Crystal, Space group, Theory, net spin moment [μ_B/atom]
YMn2Zn20, Fd-3m, ML-r2SCAN, 0.001